ML-r²SCAN gives Ir2CoW3 (P4/mmm) an A^U of 0.6.
ML-r2SCAN+U predicts that Cu3Ga9CeLa2SbO21 (C2/m) (calculated at 300 K) has a 100 × τ_4ph⁻¹/τ_total⁻¹ for heat-carrying modes of 14.
ML-r²SCAN predicts that Ni5PdPt4 (P4/mmm) has an estimated E_gap with SO coupling of 0.0 eV.
ML-r2SCAN shifted to the HSE06 gap gives CdKP3O9 (Pnma) a refractive index extrapolated to infinite wavelength of 1.55.
ML-r2SCAN+U predicts that TaMnBiO6 (P-31c) has a ΔE to next VB (same spin) of 0.44 eV.
ML-r2SCAN+U+rVV10 gives VCdKCl6 (P312) a conduction-band density-of-states effective mass of 7 m_0.
ML-r²SCAN gives X2-Tm2SiO5 (calculated at 300 K) a 90% thermal conductivity accumulation frequency of 148 cm-1.
ML-r2SCAN+rVV10 with HSE06 band edges gives O vacancy in Ge2O3 (R-3) (in the growth that favours it most) (remark: further charges may be stable) a defect formation energy at the valence band maximum (q = +2) of 0.7 eV.